Machine-learning estimates, not calculations

{"compound": "θ-Al2O3", "space_group": "C2/m", "system": "Ga on O's site next to I on O's site", "method": "ML-HSE06", "binding energy of the complex ((Ga_O-I_O)^{•} from Ga_O^{×} + I_O^{•}, > 0 is attractive) [eV]": 0.91}
{"compound": "4H-SiC", "system": "Be_C-N_i associate", "method": "ML-predicted HSE06", "binding energy of the complex ((Be_C-N_i)^{•••} from Be_C^{•} + N_i^{••}, > 0 is attractive) [eV]": 3.83}
{"compound": "zinc-blende SiGe", "system": "In_Si-H_i associate, compositionally ordered alloy", "method": "ML-estimated HSE06", "binding energy of the complex ((In_Si-H_i)′′ from In_Si′ + H_i′, > 0 is attractive) [eV]": -0.27}
{"compound": "bixbyite In2O3", "system": "B_In-Cd_In associate", "method": "ML-HSE06", "binding energy of the complex ((B_In-Cd_In)^{•} from B_In^{•} + Cd_In^{×}, > 0 is attractive) [eV]": 0.61}
{"compound": "monoclinic Ga2O3", "system": "V_O-N_i associate", "method": "estimated HSE06", "binding energy of the complex ((V_O-N_i)^{•••} from V_O^{••} + N_i^{•}, > 0 is attractive) [eV]": -0.09}
{"compound": "zinc-blende InP", "space_group": "F-43m", "system": "Re on In's site next to Se on P's site", "method": "ML-HSE06", "binding energy of the complex ((Re_In-Se_P)^{••} from Re_In^{•} + Se_P^{•}, > 0 is attractive) [eV]": -0.26}
{"compound": "hexagonal La2O3", "space_group": "P-3m1", "system": "Be on La's site next to N on O's site", "method": "estimated HSE06", "binding energy of the complex (neutral pair from neutral constituents, > 0 is attractive) [eV]": 1.63}
{"compound": "polar orthorhombic HfO2", "space_group": "Pca21, #29", "system": "Ag_Hf-Fe_Hf associate", "method": "ML-predicted HSE06", "binding energy of the complex ((Ag_Hf-Fe_Hf)^{•} from Ag_Hf^{×} + Fe_Hf^{•}, > 0 is attractive) [eV]": 0.43}
{"compound": "tetragonal rutile SnO2", "system": "Mg_Sn-Te_O associate", "method": "surrogate HSE06", "binding energy of the complex (neutral pair from neutral constituents, > 0 is attractive) [eV]": 3.04}
{"compound": "α-SnO", "space_group": "P4/nmm", "system": "B on Sn's site next to Cd on Sn's site", "method": "surrogate HSE06", "binding energy of the complex ((B_Sn-Cd_Sn)′ from B_Sn′ + Cd_Sn^{×}, > 0 is attractive) [eV]": 0.61}
{"compound": "zinc-blende GaAs", "system": "Nb_Ga-Sr_Ga associate", "method": "surrogate HSE06", "binding energy of the complex ((Nb_Ga-Sr_Ga)′ from Nb_Ga^{×} + Sr_Ga′, > 0 is attractive) [eV]": 0.12}
{"compound": "wurtzite ZnO", "space_group": "P63mc", "system": "interstitial Cr next to interstitial Fe", "method": "estimated HSE06", "binding energy of the complex ((Cr_i-Fe_i)^{••••} from Cr_i^{••} + Fe_i^{••}, > 0 is attractive) [eV]": -1.27}
{"compound": "zinc-blende AlAs", "system": "F_i-N_i associate", "method": "surrogate HSE06", "binding energy of the complex ((F_i-N_i)′′ from F_i′ + N_i′, > 0 is attractive) [eV]": -0.06}
{"compound": "2H-WSe2", "space_group": "P63/mmc, #194", "system": "Be_W-S_Se associate", "method": "surrogate HSE06", "binding energy of the complex ((Be_W-S_Se)′′′′ from Be_W′′′′ + S_Se^{×}, > 0 is attractive) [eV]": 0}
{"compound": "zinc-blende GaSb", "space_group": "F-43m", "system": "Te on Sb's site next to Zr on Ga's site", "method": "ML-HSE06", "binding energy of the complex ((Te_Sb-Zr_Ga)^{×} from Te_Sb^{•} + Zr_Ga^{•} + 2 e⁻, > 0 is attractive) [eV]": 0.21}
{"compound": "wurtzite GaN", "space_group": "P63mc, #186", "system": "F_N-Be_i associate", "method": "ML-HSE06", "binding energy of the complex ((F_N-Be_i)^{×} from F_N^{×} + Be_i^{••} + 2 e⁻, > 0 is attractive) [eV]": 1.22}